Estimated by a model fitted to DFT

When a BaMgF4(010)/KAuO2(010) stack is calculated with estimated r2SCAN+rVV10, the work of separation is 0.34 J/m².

When an YCu5(0001)/PbSe(111) stack is calculated with estimated r2SCAN+rVV10 (remark: this method failed a lab check: work of separation), the work of separation is 1.32 J/m².

We ran estimated r2SCAN+rVV10 on an AlGaN2(010) [wurtzite (10-10)]/SrCaSi(100) stack and found that its work of separation is 1.82 J/m².

We ran estimated r2SCAN+rVV10 on I-42m NiSi3P4(100) on P21/m TiS3(001) and found that its work of separation is 0.18 J/m².

We ran estimated r2SCAN+rVV10 on a TaIr3(100)/ZrB12(100) stack and found that its work of separation is 5.55 J/m².

When Cmcm CaAg(010) on P-3m1 SiTe2(01-11) is calculated with estimated r2SCAN+rVV10, the work of separation is 1.54 J/m².

We ran estimated r2SCAN+rVV10 on P63/mcm Ti5Si3(0001) on I4/mmm NbPd3(101) and found that its work of separation is 4.6 J/m².

We ran estimated r2SCAN+rVV10 on a MgSe2(100)/PrBr3(11-20) stack and found that its work of separation is 0.22 J/m².

We ran estimated r2SCAN+rVV10 on a CuInS2(110)/Bi2S3(100) stack and found that its work of separation is 0.45 J/m².

We ran estimated r2SCAN+rVV10 on an Os(0001)/Zr5Ge3(10-10) stack and found that its work of separation is 4.71 J/m².

When a MgBr2(0001)/ZnSe(100) stack is calculated with estimated r2SCAN+rVV10, the work of separation is 0.19 J/m².

When an Er(0001)/W2C(010) stack is calculated with estimated r2SCAN+rVV10, the work of separation is 4.4 J/m².

When a VB(010)/SrSi6N8(100) stack is calculated with estimated r2SCAN+rVV10 (remark: this method failed a lab check: work of separation), the work of separation is 3.11 J/m².

When a TiAl(001)/Mo2N(101) stack is calculated with estimated r2SCAN+rVV10, the work of separation is 4.7 J/m².

We ran estimated r2SCAN+rVV10 on a PbI2(0001) [4H polytype]/K3Bi(0001) stack and found that its work of separation is 0.25 J/m².

We ran estimated r2SCAN+rVV10 on a Ta2C(0001)/hexagonal C(0001) stack and found that its work of separation is 1.16 J/m².

When a WN(0001)/cubic ZrO2(111) stack is calculated with estimated r2SCAN+rVV10 (remark: this method failed a lab check: work of separation), the work of separation is 2.48 J/m².

We ran estimated r2SCAN+rVV10 on R-3m MoB2(10-14) on P-3m1 AgScSe2(10-14) (remark: this method failed a lab check: work of separation) and found that its work of separation is 1.33 J/m².

We ran estimated r2SCAN+rVV10 on a K3Bi(10-10)/CuAlSe2(101) stack and found that its work of separation is 0.58 J/m².

We ran estimated r2SCAN+rVV10 on a Ru2B3(10-11)/Rh(100) stack and found that its work of separation is 5.22 J/m².

We ran estimated r2SCAN+rVV10 on an InBi(001)/TaO2(100) stack and found that its work of separation is 0.66 J/m².

When a FeS2(100)/CaTiO3(010) stack is calculated with estimated r2SCAN+rVV10, the work of separation is 0.88 J/m².

When a MnPt(001)/fcc Co(110) stack is calculated with estimated r2SCAN+rVV10, the work of separation is 4.45 J/m².

We ran estimated r2SCAN+rVV10 on an Ag(100)/Co2MnSi(110) stack and found that its work of separation is 2.6 J/m².